Surrogate-model predictions

Within surrogate HSE06, a Ge_Ga substitution paired with an extra, interstitial Be atom in β-Ga2O3 [C2/m] is found to have a neutral complex dissociation energy of 0.24 eV.
As on Si's site next to interstitial Li in low quartz (SiO2) was studied in ML-estimated HSE06, where its charge-conserving binding energy for As_Si(+1) + Li_i(+1) → As_Si–Li_i(+2) equals -1.31 eV.
A P_C substitution paired with a Na_i interstitial in 4H-SiC was studied in surrogate HSE06, where its pair binding energy at total charge 0 equals 0.05 eV.
Within estimated HSE06, bromine on the oxygen site paired with scandium in place of one hafnium atom in polar orthorhombic HfO2 is found to have a pair binding energy (Br_O(+1) + Sc_Hf(-1) → Br_O–Sc_Hf(0)) of 0.59 eV.
The H_i defect immediately neighbouring Se at a site normally held by N in wurtzite GaN was studied in ML-predicted HSE06, where its binding energy (positive if they attract) (Se_N(+1) + H_i(+1) → Se_N–H_i(+2)) equals -0.51 eV.
The Ga-on-Zr substitution adjacent to the Re-on-Zr substitution in monoclinic ZrO2 [P21/c] was studied in ML-estimated HSE06, where its charge-neutral pair binding energy equals 3.27 eV.
Substitutional Sn on the Al site adjacent to a single Ba atom replacing Al in alpha-Al2O3 was studied in estimated HSE06, where its energy gain upon Ba_Al(-1) + Sn_Al(-1) → Ba_Al–Sn_Al(-2) equals 0.03 eV.
Within ML-predicted HSE06, Na on Ga's site next to interstitial O in ZB GaAs is found to have a binding energy (positive if they attract) (between neutral defects) of 0.68 eV.